## PdH2 (space group I4/mmm)
ML-r²SCAN results
remark: probably metallic, and in good metals electrons carry most of the heat
κ$_{L}$,min: 1.1 W/m·K